At the ML-r²SCAN+rVV10 level, amorphous aluminum sodium oxide (Al0.81Na0.19O1.31) (remark: a learned potential made the glass) shows a ΔE_f of -3.09 eV atom⁻¹.

At the ML-r²SCAN, without spin-orbit coupling, over all directions level, K2ScZr5O11N (#11) shows an electron band mass of 2.44 m_0.

At the ML-r²SCAN+rVV10 level, R-3m GeSb2Te4(0001) covered by F-43m AlSb(110) (remark: this method failed a lab check) shows an ideal work of separation of 0.28 J/m².

At the ML-r²SCAN+rVV10 level, the (10-12) CsRh3In4Ga surface (#191) shows a surface energy per unit area of 0.76 J/m².

At the ML-r²SCAN with hybrid band edges level, amorphous Ba2Bi2O5 on 4H-SiC (remark: a learned potential made the glass; this method failed a lab check) shows a ΔE_c (barrier for electrons) of -0.46 eV.

At the ML-r²SCAN level, a neutral vacancy on the barium sublattice (V(Ba)) in BaMg3 (#225) (Ba-rich regime) shows an energy of formation of 1.19 eV.

According to an ML model of the study of a defect (r²SCAN, against HSE06's band edges), substitutional vanadium on the aluminum site in Ga3AlP4 (#121) (remark: further charges may be stable) has a defect formation energy E_f (E_F at midgap, most favorable chemical potentials) of 1.44 eV.

At the ML-r²SCAN level, SrAl2GaSn (I4mm) shows a plasma frequency ω_p of 4.76 eV.